Estimates from a network trained on simulations for possibly hypothetical materials (not calculations):

We ran ML-r²SCAN on La₅Ni₂Ga (I4/mcm) and found that its bulk modulus B is 44.7 GPa.
When Hf5Te8 (C2/m) is calculated with ML-r2SCAN+rVV10, the bulk modulus B is 49.9 GPa.